Machine-learning estimates, not calculations

estimated r2SCAN+rVV10 predicts that R-3c zinc carbonate (10-14) on top of I-42d CuBS2(110) has a work of separation of 0.56 J/m². estimated r2SCAN+rVV10 gives Pbam Ru5Si3(100) on top of I4_1/amd Mg2NF(100) (remark: this method failed a lab check: work of separation) a work of separation of 2.29 J/m². estimated r2SCAN+rVV10 gives P2_1/c xenon tetrafluoride (10-2) on top of Pnma lanthanum ferrite (100) a work of separation of 2.2 J/m². estimated r2SCAN+rVV10 gives R-3m antimony(0001) on top of Pnma platinum silicide (011) a work of separation of 0.82 J/m². estimated r2SCAN+rVV10 gives palladium(001) in contact with Y-terminated aluminium diboride-structured yttrium diboride (0001) (remark: this method has passed no lab check, and failed one on pairs that react) a work of separation of 4.55 J/m². estimated r2SCAN+rVV10 predicts that Cmcm SrSn(010) on top of P-3m1 Ag2BaS2(0001) (remark: this method failed a lab check: work of separation) has a work of separation of 1.15 J/m². estimated r2SCAN+rVV10 predicts that Fm-3m Ca(110) on Cmcm YGe(010) has a work of separation of 1.45 J/m². estimated r2SCAN+rVV10 gives P4/nmm zirconium silicon selenide (001) on top of Pnma strontium carbonate (101) (remark: this method failed a lab check: work of separation) a work of separation of 0.28 J/m².